Crystal	Symmetry	Functional	Modulus of rigidity (G) [GPa]
orthorhombic FrRaSiPN4	Cmc2_1	ML-r2SCAN meta-GGA	33
monoclinic LiMnCu2Ti2O6	C2/m	ML-r2SCAN meta-GGA	49
YNi4Cu	Cmmm	ML-r2SCAN meta-GGA	73
orthorhombic Li6Sr3Nb2O11	Pmma	ML-r2SCAN meta-GGA	57
monoclinic Y2NiAlO6	P2_1/c	ML-r²SCAN+U+rVV10	100
InNb3O9	P21	ML-DFT (PBEsol)	48
rhombohedral La5Sc10N18	R-3m	ML-DFT-LDA	85
monoclinic Y5GeS5	C2/m	ML-r²SCAN+rVV10	49
cubic Ir4Zn3In	Im-3m	ML-r2SCAN meta-GGA	96
triclinic EuMnZn2	P-1	ML-r2SCAN meta-GGA	25
monoclinic K2SbAsSe4	C2	ML-r²SCAN+rVV10	8
rhombohedral LiGaW4Si7N16	R3m	ML-r2SCAN meta-GGA	74
orthorhombic Mg5Re3	Pmc2_1	ML-r²SCAN+rVV10	46
tetragonal Ba8AgBi3Sb5Au7	P4/mmm	ML-r²SCAN+rVV10	24
Li2SrP2O7	C2/c	ML-r2SCAN meta-GGA	35
IInF6	C2/m	ML-r²SCAN+rVV10	14
orthorhombic CoMn2I	Pmmn	ML-r²SCAN+rVV10	19
orthorhombic LiAl2O3(OH)	Pmn2_1	ML-r2SCAN meta-GGA	103
Hg3Co2S6	C2/m	ML-r²SCAN+U	17
orthorhombic Zr2Fe2As2Pt11	F222	ML-r2SCAN meta-GGA	67
rhombohedral In3Mg3Sb2Al	R-3m	ML-r2SCAN meta-GGA	15
tetragonal PrTiGe	P4/nmm	ML-r2SCAN meta-GGA	45
triclinic C11H19NO	P-1	ML-r²SCAN+rVV10	6
triclinic Ta4Ni8HgIrS16	P1	ML-r2SCAN meta-GGA	29